{"compound": "GaAu6Sr2", "space_group": "Fm-3m", "method": "ML-DFT-r2SCAN", "K_0 [GPa]": 80}